In place of calculations or measurements, all entries below give a machine-learned model's estimate of what the named method would yield. Some random noise has been added.

For reference, the surrogate DFT (r2SCAN) interfacial segregation energy (energy at the preferred interface site, taking the semiconductor interior as zero) for one Li atom in an interstitial position at an interface site in the a-Dy0.9Si0.1O1.55/SiGe(001) stack (remark: an idealized interface; a learned potential made the glass) is about -2.59 eV.
The short answer is that the surrogate DFT (r2SCAN) segregation energy (best interface site versus semiconductor bulk, negative values favour pile-up) for In on the Si sublattice at the buried interface of Pb (fcc)-covered Si(001) (remark: an idealized interface) is -1.22 eV.
Here the dopant segregation energy (best interface site relative to the semiconductor interior, negative if the interface is preferred) for the a-Zn0.7Zr0.3O1.3/Si(001) heterointerface hosting Cu at an interstitial site (remark: an idealized interface; a learned potential made the glass) is given by surrogate DFT (r2SCAN) as about -0.38 eV.
The surrogate DFT (r2SCAN) data give the segregation energy (energy change on moving the dopant from inside the semiconductor to its most stable interface site) for Be on a host lattice site at an interface site in the a-La0.8Si0.2O1.6/Si(001) stack (remark: an idealized interface; a learned potential made the glass) as -1.4 eV.
